Neither calculated nor measured, every value below is a machine-learned model's estimate of what the named method would find. Some random noise has been added.

ML-predicted r2SCAN puts the segregation energy (negative when the best interface site is more stable than a site inside the semiconductor) for an interface between ZrPt3 (relaxed from COD 1522858) and Ge(110) containing Se substituting for Ge (remark: an idealized interface) at -1.55 eV.
In this work, the dopant segregation energy (best interface site relative to the semiconductor interior, negative if the interface is preferred) for the Sc_i defect at the buried interface of Rh (fcc)-covered Si(111) (remark: an idealized interface) at the ML-predicted r2SCAN level is -3.2 eV.
Note that the ML-predicted r2SCAN segregation energy (negative when the best interface site is more stable than a site inside the semiconductor) for the F_i defect at the interface of Ti3Pt5 on Si(110) (remark: an idealized interface) is -1.1 eV.
Applied to the Zn interstitial placed at the amorphous ErLaO3-on-Si(001) interface (remark: an idealized interface; a learned potential made the glass), ML-predicted r2SCAN gives the interface segregation energy as -1.7 eV.
For an extra Al atom between lattice sites at the Si(001) face beneath a layer of amorphous Al2Mg2O5 (remark: an idealized interface; a learned potential made the glass), the ML-predicted r2SCAN minimum segregation energy (interface minus semiconductor interior, at the most favourable site) is -2.5 eV.
For a single Pd interstitial at the junction of HfSi and SiGe(001) (remark: an idealized interface), ML-predicted r2SCAN gives the dopant segregation energy (best interface site relative to the semiconductor interior, negative if the interface is preferred) as -2.0 eV.
For a system consisting of an extra Li atom between lattice sites at the Ge(001) face beneath a layer of Mo3Si (remark: an idealized interface), the ML-predicted r2SCAN interface segregation energy is about -1.0 eV.
For the bulk-to-interface transfer energy (dopant energy at the best interface site minus that in the semiconductor) for a single Cl interstitial at an interface site in the VSi2 (CrSi2 type)/Ge(110) stack (remark: an idealized interface), the ML-predicted r2SCAN value is about -2.6 eV.
According to ML-predicted r2SCAN, the segregation energy (minimum dopant energy over interface sites minus its energy within the semiconductor) for the Sn (white tin)/Si(001) interface with substitutional Be (remark: an idealized interface) equals -1.6 eV.
Based on ML-predicted r2SCAN, the segregation energy (energy change on moving the dopant from inside the semiconductor to its most stable interface site) for an extra Cl atom between lattice sites sitting between the Ca5Si3 film and the Ge(111) surface (remark: an idealized interface) is estimated at -6.6 eV.
For the segregation energy (minimum dopant energy over interface sites minus its energy within the semiconductor) for Ta at an interstitial site at the buried interface of Pt3Si-covered Ge(001) (remark: an idealized interface), the ML-predicted r2SCAN value is -3.3 eV.
When Ca2In on Ge(110) with interstitial Ta at the interface (remark: an idealized interface) is treated with ML-predicted r2SCAN, the best-site segregation energy is -1.6 eV.
